According to ML-r²SCAN, CuZr2(AsO4)3 in R-3c (remark: without LO-TO splitting) has a highest-frequency Γ mode without LO–TO splitting of 986 cm^-1.
According to ML-r²SCAN, LiSc3Ru2 in P4/mmm (remark: without LO-TO splitting) has a highest-frequency Γ mode without LO–TO splitting of 312 cm^-1.
At the ML-r²SCAN level, Pr3Gd3NbAg3O13 in C2 (remark: without LO-TO splitting) shows a highest-frequency Γ mode without LO–TO splitting of 690 cm^-1.
According to ML-r²SCAN+rVV10, BaY2Te4 in Pnma (remark: without LO-TO splitting) has a highest-frequency Γ mode without LO–TO splitting of 188 cm^-1.
According to ML-r²SCAN, Ba3Zn4B2IrO12 in P63/mmc (remark: without LO-TO splitting) has a highest-frequency Γ mode without LO–TO splitting of 1226 cm^-1.
At the ML-r²SCAN level, CaLa2In3 in P-3m1 (remark: without LO-TO splitting) shows a highest-frequency Γ mode without LO–TO splitting of 162 cm^-1.
According to ML-r²SCAN+U, La3Mn5Fe3Sn2O20 in P6_3/mmc (remark: without LO-TO splitting) has a highest-frequency Γ mode without LO–TO splitting of 730 cm^-1.
At the ML-r²SCAN level, NiSiO3 in P6_3/mmc (remark: without LO-TO splitting) shows a highest-frequency Γ mode without LO–TO splitting of 993 cm^-1.